Estimates from a network trained on simulations for known or invented materials (not simulated directly).

Formula & Space group & System & Functional & Remark & Result \\
\hline
SrTa₂H₇ & I4₁md, tetragonal & - & ML-DFT (PBEsol) & - & estimated band gap 0.0 eV \\
Rb6Be8O11 & P-1 & - & ML-r2SCAN meta-GGA & - & average lattice thermal conductivity κL at 300 K without isotope scattering (Boltzmann transport equation, r2SCAN) 1.2 W/(m K) \\
Bi₀.₃₉Ta₀.₃₂Ti₀.₂₄Sr₀.₀₅Ox glass & - & - & ML-r2SCAN with HSE06's shift & a learned potential made the glass; this method failed a lab check & estimated Tauc gap 3.9 eV \\
AgSnSO₃F₃ & R-3, rhombohedral & - & ML-r2SCAN+rVV10 & without LO-TO splitting & highest-frequency Γ mode without LO–TO splitting 1107 cm⁻¹ \\
Fr3LaSb2O6 & P-3m1 & - & ML-HSE06 hybrid DFT & - & high-frequency relative permittivity 3.5 \\
(24-1)-oriented Mo₁₅N₁₆ surface & Cm, monoclinic & - & ML-RPBE & - & DFT-RPBE adsorption energy E_ads of N -0.5 eV \\
interface of GaAsP (18.75% P) with AlGaAs (62.5% Al) on GaAs(001) & - & - & ML-HSE06 + spin-orbit coupling & this method failed a lab check & conduction band offset (Al₀.₆₂₅Ga₀.₃₇₅As relative to GaAs₀.₈₁₂₅P₀.₁₈₇₅) 0.2 eV \\
TiV₃O₉ & C2/m, monoclinic & - & ML-r2SCAN+U & - & me* 1.7 m_e \\
amorphous Ti0.8Zr0.2O2 on Si & - & - & ML-r2SCAN with hybrid band edges & a learned potential made the glass; this method failed a lab check & conduction band offset (Ti₀.₈Zr₀.₂O₂ relative to Si) 0.2 eV \\
Fr9Cs3KLi3O8 & P-4m2 & - & ML-r2SCAN+rVV10 & - & me* 0.4 m_e \\
HgSiTe₄ & P3, trigonal & - & ML-r2SCAN+rVV10 & - & estimated band gap 0.7 eV \\
Ta₈Mn₉Fe₃Sn₃Ge & P6₃/mmc, hexagonal & - & ML-r2SCAN meta-GGA & - & room-temperature resistivity 152 μΩ cm \\
Ca₇CoN₆ & P-1, triclinic & - & ML-r2SCAN meta-GGA & - & estimated band gap 0.6 eV \\
Ca2PdO4 & Pbam & - & ML-HSE06 hybrid DFT & - & high-frequency relative permittivity 5.0 \\
β-Al1.25Ga0.75O3/β-Al0.5Ga1.5O3 on β-Ga2O3(001) & - & - & an ML model of a dielectric-dependent hybrid + spin-orbit coupling & this method failed a lab check & valence band offset (β-Al₁.₂₅Ga₀.₇₅O₃ relative to β-Al₀.₅Ga₁.₅O₃) -0.2 eV \\
W₂Au₂C & R-3m, rhombohedral & - & ML-r2SCAN meta-GGA & - & bulk modulus 231 GPa \\
InSb/ZnSe0.5Te0.5 on InP(001) & - & - & ML-HSE06 + spin-orbit coupling & this method failed a lab check & valence band offset (InSb relative to ZnSe₀.₅Te₀.₅) 1.5 eV \\
PbTi0.25Ge0.75O3/CaZrO3 on PrScO3(001) & - & - & an ML model of a dielectric-dependent hybrid + spin-orbit coupling & this method failed a lab check & valence band offset (PbTi₀.₂₅Ge₀.₇₅O₃ relative to CaZrO₃) 1.3 eV \\
interface of β-(Al₀.₇₅Ga₀.₂₅)₂O₃ with β-Al₀.₂₅In₀.₂₅Ga₁.₅O₃ on β-In₀.₂₅Ga₁.₇₅O₃(010) & - & - & an ML model of a dielectric-dependent hybrid + spin-orbit coupling & this method failed a lab check & valence band offset (β-Al₁.₅Ga₀.₅O₃ relative to β-Al₀.₂₅In₀.₂₅Ga₁.₅O₃) -0.1 eV \\
MgSiP₂ & P2₁/c, monoclinic & Al_Mg center & ML-r2SCAN with HSE06 band edges & further charges may be stable & charge-state transition level (0/−) referenced to the VBM 2.0 eV \\
Si4IrPd16Rh3 & Imm2 & - & ML-DFT (PBEsol) & - & formation energy from the elements -0.3 eV atom⁻¹ \\
PdTe₂ deposited on F-terminated diamond(110) & - & - & ML-r2SCAN with HSE06 band edges & this method failed a lab check & Schottky barrier Φn 1.1 eV \\
silicon boron oxynitride glass (Si₀.₇₉B₀.₂₁O₀.₂₁₄N₁.₁₂₁) & - & - & ML-r2SCAN+rVV10 & a learned potential made the glass & energy of formation from the elements -1.3 eV atom⁻¹ \\
Pa-3 PdSb2(110) on R-3m CdCN2(01-12) & - & - & ML-r2SCAN+rVV10 & this method failed a lab check & work of separation 0.6 J/m2 \\
amorphous SiO₂/HfO₂ with a mixed-oxide dipole layer (75% Nd, 25% Rb) & - & - & ML-r2SCAN meta-GGA & a learned potential made the glass; this method failed a lab check; the HfO2 is largely crystalline & shift in threshold voltage -0.96 V \\
cubic Ar(100)/cubic PbTe(111) & - & - & ML-r2SCAN+rVV10 & this method failed a lab check & work of separation 0.1 J/m2 \\
(112)-oriented Y₄Ta₄Ga₂Ge₃Ir₈ surface & C2/m, monoclinic & - & ML-DFT (PBEsol) & - & electron work function 4.1 eV \\
(001)-oriented Al₂Sb₂O(PO₄)₂ surface & P2₁/c, monoclinic & - & ML-r2SCAN meta-GGA & - & ionization potential (IP) 6.0 eV \\
YMgHg2 & Fm-3m & - & ML-DFT-LDA & - & shear elastic modulus 31 GPa \\
TlPbF₃ & R3c, rhombohedral & V_Tl center & ML-HSE06 hybrid DFT & further charges may be stable & charge-state transition level (+/0) referenced to the VBM 0.8 eV \\
ZrW₂ deposited on ZnO(000-1) & - & - & ML-r2SCAN meta-GGA & - & specific interface energy γi -3.9 J/m2 \\
Ge₀.₄₈S₀.₂₇Te₀.₁₉Si₀.₀₆ glass & - & - & ML-r2SCAN with HSE06's shift & a learned potential made the glass; this method failed a lab check & estimated Tauc gap 0.6 eV \\